Estimates from a network trained on simulations.

Calculations on Hf$_{4}$IrBa$_{3}$ (Cmmm) with ML-r2SCAN+rVV10 yield a predicted E$_{g}$^SOC of 0.0 eV.
With ML-r2SCAN, we obtain for a neutral Te vacancy (V$_\text{Te}$) in Y$_{2}$Mn(SO$_{4}$)$_{2}$(TeO$_{3}$)$_{2}$ (P-1) (Te-rich) an unrelaxed defect formation energy of 9 eV.
Calculations on Ca$_{4}$AuSn$_{8}$ (Pmm2) with ML-r2SCAN yield a minimum plasma frequency of 2.7 eV.
With ML-r2SCAN, we obtain for NaGa$_{3}$Te (Cmcm) a reflectance at a wavelength of 650 nm of 50 %.
Calculations on Mn$_{2}$CoSi (Cm) with ML-r2SCAN (remark: probably metallic, and in good metals electrons carry most of the heat) yield a minimum lattice thermal conductivity of 1.4 W/m-K.
Calculations on CdFeTe$_{2}$ (P2) with ML-r2SCAN yield a slope of ln(magnetic moment) vs. ln(volume) of 0.2.
With ML-HSE06, we obtain for Sr$_{3}$Sc$_{2}$O$_{5}$Cl$_{2}$ (I4/mmm) a predicted E$_{g}$^SOC of 5.6 eV.
With ML-r2SCAN, we obtain for Ba$_{2}$Zn$_{3}$InGa$_{4}$ (P-4m2) a transverse acoustic velocity of 2.3 km/s.